| Compound | Theory | Remark | Result |
|---|---|---|---|
| GaAs/In$_{0.5}$Ga$_{0.5}$As$_{0.75}$P$_{0.25}$ heterojunction on a (001) GaSb substrate | ML-HSE06 with spin–orbit coupling | this method failed a lab check | E$_c$(In$_{0.5}$Ga$_{0.5}$As$_{0.75}$P$_{0.25}$) - E$_c$(GaAs) 0.03 eV |
| Hg$_x$Zn$_{1-x}$Se (x = 0.0625)/Zn$_x$Cd$_{1-x}$Te (x = 0.8125) heterojunction on a (001) GaAs substrate | ML-HSE06 with spin–orbit coupling | this method failed a lab check | E$_c$(Zn$_{0.8125}$Cd$_{0.1875}$Te) - E$_c$(Hg$_{0.0625}$Zn$_{0.9375}$Se) 0.51 eV |
| Zn0.1875Mg0.8125Se/Al0.1875Ga0.8125As0.75Sb0.25 on ZnTe(001) | ML-HSE06 with spin–orbit coupling | this method failed a lab check | E$_c$(Al$_{0.1875}$Ga$_{0.8125}$As$_{0.75}$Sb$_{0.25}$) - E$_c$(Zn$_{0.1875}$Mg$_{0.8125}$Se) -0.55 eV |
| Zn$_x$Cd$_{1-x}$Se (x = 0.3125)/Zn$_{0.5}$Mg$_{0.5}$Se$_{0.6875}$Te$_{0.3125}$ heterojunction on a (001) AlP$_{0.875}$Sb$_{0.125}$ substrate | ML-HSE06 with spin–orbit coupling | this method failed a lab check | E$_c$(Zn$_{0.5}$Mg$_{0.5}$Se$_{0.6875}$Te$_{0.3125}$) - E$_c$(Zn$_{0.3125}$Cd$_{0.6875}$Se) 0.80 eV |
| Si$_{1-x}$Ge$_x$ (x = 0.25)/Si$_{1-x}$Ge$_x$ (x = 0.3125) heterojunction on a (110) GaAs substrate | ML-HSE06 with spin–orbit coupling | this method failed a lab check | E$_c$(Si$_{0.6875}$Ge$_{0.3125}$) - E$_c$(Si$_{0.75}$Ge$_{0.25}$) 0.05 eV |
| AlP$_{1-x}$Sb$_x$ (x = 0.125)/AlAs$_{1-x}$P$_x$ (x = 0.25) heterojunction on a (001) In$_{0.625}$Al$_{0.375}$As substrate | ML-HSE06 with spin–orbit coupling | this method failed a lab check | E$_c$(AlAs$_{0.75}$P$_{0.25}$) - E$_c$(AlP$_{0.875}$Sb$_{0.125}$) 0.21 eV |
| GaP/In0.25Al0.375Ga0.375As on In0.25Al0.75As(001) | ML-HSE06 with spin–orbit coupling | this method failed a lab check | E$_c$(In$_{0.25}$Al$_{0.375}$Ga$_{0.375}$As) - E$_c$(GaP) 0.14 eV |
| Al$_x$Ga$_{1-x}$P (x = 0.375)/GaAs heterojunction on a (001) GaAs substrate | ML-HSE06 with spin–orbit coupling | this method failed a lab check | E$_c$(GaAs) - E$_c$(Al$_{0.375}$Ga$_{0.625}$P) 0.06 eV |
| In$_{0.375}$Al$_{0.5}$Ga$_{0.125}$N/Al$_x$Ga$_{1-x}$N (x = 0.4375) heterojunction on a (0001) AlN substrate | ML-HSE06 with spin–orbit coupling | this method failed a lab check | E$_c$(Al$_{0.4375}$Ga$_{0.5625}$N) - E$_c$(In$_{0.375}$Al$_{0.5}$Ga$_{0.125}$N) 1.15 eV |
| In$_{0.75}$Ga$_{0.25}$As$_{0.8125}$Sb$_{0.1875}$/GaAs$_{1-x}$Sb$_x$ (x = 0.9375) heterojunction on a (001) Cd$_{0.3125}$Mg$_{0.6875}$S$_{0.1875}$Te$_{0.8125}$ substrate | ML-HSE06 with spin–orbit coupling | this method failed a lab check | E$_c$(GaAs$_{0.0625}$Sb$_{0.9375}$) - E$_c$(In$_{0.75}$Ga$_{0.25}$As$_{0.8125}$Sb$_{0.1875}$) 0.68 eV |
| Al$_x$Ga$_{1-x}$P (x = 0.9375)/ZnS heterojunction on a (001) GaP substrate | ML-HSE06 with spin–orbit coupling | this method failed a lab check | E$_c$(ZnS) - E$_c$(Al$_{0.9375}$Ga$_{0.0625}$P) 0.43 eV |
| GaAs/In$_{0.125}$Al$_{0.875}$As$_{0.125}$P$_{0.875}$ heterojunction on a (001) InP substrate | ML-HSE06 with spin–orbit coupling | this method failed a lab check | E$_c$(In$_{0.125}$Al$_{0.875}$As$_{0.125}$P$_{0.875}$) - E$_c$(GaAs) 0.16 eV |
| GaAs/MgS$_{1-x}$Se$_x$ (x = 0.75) heterojunction on a (001) ZnSe substrate | ML-HSE06 with spin–orbit coupling | this method failed a lab check | E$_c$(MgS$_{0.25}$Se$_{0.75}$) - E$_c$(GaAs) 0.40 eV |
| In0.3125Ga0.6875As0.25P0.75/GaAs0.875Sb0.125 on InP(110) | ML-HSE06 with spin–orbit coupling | this method failed a lab check | E$_c$(GaAs$_{0.875}$Sb$_{0.125}$) - E$_c$(In$_{0.3125}$Ga$_{0.6875}$As$_{0.25}$P$_{0.75}$) -0.15 eV |
| Al$_x$Ga$_{1-x}$As (x = 0.4375)/In$_{0.8125}$Ga$_{0.1875}$As$_{0.6875}$P$_{0.3125}$ heterojunction on a (001) GaAs substrate | ML-HSE06 with spin–orbit coupling | this method failed a lab check | E$_c$(In$_{0.8125}$Ga$_{0.1875}$As$_{0.6875}$P$_{0.3125}$) - E$_c$(Al$_{0.4375}$Ga$_{0.5625}$As) -0.79 eV |
| Zn$_{0.75}$Mg$_{0.25}$Se$_{0.375}$Te$_{0.625}$/Hg$_x$Cd$_{1-x}$S (x = 0.0625) heterojunction on a (001) InP substrate | ML-HSE06 with spin–orbit coupling | this method failed a lab check | E$_c$(Hg$_{0.0625}$Cd$_{0.9375}$S) - E$_c$(Zn$_{0.75}$Mg$_{0.25}$Se$_{0.375}$Te$_{0.625}$) -1.12 eV |
| Si/Al$_{0.0625}$Ga$_{0.9375}$As$_{0.5625}$P$_{0.4375}$ heterojunction on a (110) GaAs substrate | ML-HSE06 with spin–orbit coupling | this method failed a lab check | E$_c$(Al$_{0.0625}$Ga$_{0.9375}$As$_{0.5625}$P$_{0.4375}$) - E$_c$(Si) 0.58 eV |
| InP$_{1-x}$Sb$_x$ (x = 0.25)/AlAs$_{1-x}$Sb$_x$ (x = 0.8125) heterojunction on a (110) In$_{0.875}$Al$_{0.125}$As substrate | ML-HSE06 with spin–orbit coupling | this method failed a lab check | E$_c$(AlAs$_{0.1875}$Sb$_{0.8125}$) - E$_c$(InP$_{0.75}$Sb$_{0.25}$) 0.86 eV |
| ZnO/In0.1875Al0.375Ga0.4375N on ZnO(10−10) | ML-HSE06 with spin–orbit coupling | this method failed a lab check | E$_c$(In$_{0.1875}$Al$_{0.375}$Ga$_{0.4375}$N) - E$_c$(ZnO) 0.23 eV |
| In0.5Ga0.5As0.5625P0.4375/GaAs0.6875P0.3125 on GaAs(110) | ML-HSE06 with spin–orbit coupling | this method failed a lab check | E$_c$(GaAs$_{0.6875}$P$_{0.3125}$) - E$_c$(In$_{0.5}$Ga$_{0.5}$As$_{0.5625}$P$_{0.4375}$) 0.17 eV |
| Zn0.625Mg0.375S0.9375Te0.0625/Ge on Si0.25Ge0.75(001) | ML-HSE06 with spin–orbit coupling | this method failed a lab check | E$_c$(Ge) - E$_c$(Zn$_{0.625}$Mg$_{0.375}$S$_{0.9375}$Te$_{0.0625}$) -0.16 eV |
| InAs$_{1-x}$Sb$_x$ (x = 0.125)/InAs$_{1-x}$Sb$_x$ (x = 0.1875) heterojunction on a (001) AlSb substrate | ML-HSE06 with spin–orbit coupling | this method failed a lab check | E$_c$(InAs$_{0.8125}$Sb$_{0.1875}$) - E$_c$(InAs$_{0.875}$Sb$_{0.125}$) 0.03 eV |
| Si$_{0.40625}$Ge$_{0.5}$Sn$_{0.09375}$/GaAs heterojunction on a (001) InP substrate | ML-HSE06 with spin–orbit coupling | this method failed a lab check | E$_c$(GaAs) - E$_c$(Si$_{0.40625}$Ge$_{0.5}$Sn$_{0.09375}$) 0.04 eV |
| Si$_{1-x}$Ge$_x$ (x = 0.71875)/Si$_{1-x}$Ge$_x$ (x = 0.21875) heterojunction on a (001) Si substrate | ML-HSE06 with spin–orbit coupling | this method failed a lab check | E$_c$(Si$_{0.78125}$Ge$_{0.21875}$) - E$_c$(Si$_{0.28125}$Ge$_{0.71875}$) -0.19 eV |
| GaAs/In$_x$Al$_{1-x}$As (x = 0.375) heterojunction on a (001) InP substrate | ML-HSE06 with spin–orbit coupling | this method failed a lab check | E$_c$(In$_{0.375}$Al$_{0.625}$As) - E$_c$(GaAs) 0.46 eV |
| In$_{0.3125}$Al$_{0.6875}$As$_{0.5}$P$_{0.5}$/AlP heterojunction on a (001) GaAs substrate | ML-HSE06 with spin–orbit coupling | this method failed a lab check | E$_c$(AlP) - E$_c$(In$_{0.3125}$Al$_{0.6875}$As$_{0.5}$P$_{0.5}$) -0.46 eV |
| Hg$_x$Mg$_{1-x}$Te (x = 0.6875)/MgTe heterojunction on a (001) CdTe substrate | ML-HSE06 with spin–orbit coupling | this method failed a lab check | E$_c$(MgTe) - E$_c$(Hg$_{0.6875}$Mg$_{0.3125}$Te) 1.57 eV |
| In$_x$Al$_{1-x}$As (x = 0.875)/AlSb heterojunction on a (001) In$_{0.375}$Al$_{0.625}$As substrate | ML-HSE06 with spin–orbit coupling | this method failed a lab check | E$_c$(AlSb) - E$_c$(In$_{0.875}$Al$_{0.125}$As) 0.78 eV |
| In0.1875Ga0.8125As0.1875Sb0.8125/ZnTe on MgSe0.5625Te0.4375(110) | ML-HSE06 with spin–orbit coupling | this method failed a lab check | E$_c$(ZnTe) - E$_c$(In$_{0.1875}$Ga$_{0.8125}$As$_{0.1875}$Sb$_{0.8125}$) 0.92 eV |
| Zn$_x$Cd$_{1-x}$Se (x = 0.6875)/Zn$_{0.5625}$Cd$_{0.1875}$Mg$_{0.25}$S$_{0.3125}$Se$_{0.6875}$ heterojunction on a (001) GaAs substrate | ML-HSE06 with spin–orbit coupling | this method failed a lab check | E$_c$(Zn$_{0.5625}$Cd$_{0.1875}$Mg$_{0.25}$S$_{0.3125}$Se$_{0.6875}$) - E$_c$(Zn$_{0.6875}$Cd$_{0.3125}$Se) 0.23 eV |
| In0.75Ga0.25As/Zn0.6875Mg0.3125Se on InP(001) | ML-HSE06 with spin–orbit coupling | this method failed a lab check | E$_c$(Zn$_{0.6875}$Mg$_{0.3125}$Se) - E$_c$(In$_{0.75}$Ga$_{0.25}$As) 0.83 eV |
| Zn$_{0.375}$Cd$_{0.625}$S$_{0.5625}$Se$_{0.4375}$/In$_{0.4375}$Ga$_{0.5625}$As$_{0.1875}$P$_{0.8125}$ heterojunction on a (001) GaP substrate | ML-HSE06 with spin–orbit coupling | this method failed a lab check | E$_c$(In$_{0.4375}$Ga$_{0.5625}$As$_{0.1875}$P$_{0.8125}$) - E$_c$(Zn$_{0.375}$Cd$_{0.625}$S$_{0.5625}$Se$_{0.4375}$) 0.47 eV |